Properties predicted by machine learning (not simulated directly):

| compound | space group | case | functional | result |
|---|---|---|---|---|
| CaIn₂Te₄ | I-4, #82 | - | ML-r2SCAN+rVV10 | electron DOS mass mde 0.5 mₑ |
| F-43m InP(100) on Cc Cu2SiSe3(010) | - | - | ML-r2SCAN+rVV10 | shortest interatomic distance across the interface 2.2 Å |
| Ba₃Mo₂O₇ | Cmc2₁, #36 | - | ML-r2SCAN | magnon energy bandwidth 206 meV |
| Al2MoO6 | P42/mnm | - | ML-DD-r2SCANH with spin-orbit coupling | DD-r²SCANH direct–fundamental gap difference Eg,dir − Eg 0.00 eV |
| lutetium carbodiimide | R32, #155 | - | ML-r2SCAN | in-plane electron effective mass m*ab 3 mₑ |
| F₉InSc₂ | P-3m1, #164 | - | ML-r2SCAN | stiffness matrix element C13 64 GPa |
| Ca₆Co₁₆Os₇ | Fm-3m, #225 | - | ML-r2SCAN | wavelength at the reflectance minimum 503 nm |
| Ag₃Mg₂Se₆U | C2/m, #12 | - | ML-r2SCAN+rVV10 shifted to the HSE06 gap | predicted offset of the absorption onset above the band gap 0.20 eV |
| AuIrNiW | Pmmm, #47 | - | ML-r2SCAN | reflectivity (450 nm) 60 % |
| Sc2(CN2)3 | R-3c | (11-20) surface, from the bulk band edges | ML-HSE06 | conduction band minimum below the vacuum level 3.3 eV |
| NSc₂W | P4/nmm, #129 | - | ML-r2SCAN | E_coh 6.2 eV/atom |
| CaAu2Ni9 | P4/mmm | - | ML-r2SCAN | quasi-static Q_LSPR (−ε1/ε2) at 633 nm 0.5 |